Estimated by a model fitted to DFT

## cubic MgAu (110)/orthorhombic ScGe2 (021) junction
ML-predicted r²SCAN+rVV10 results
work of separation: 1.71 J/m²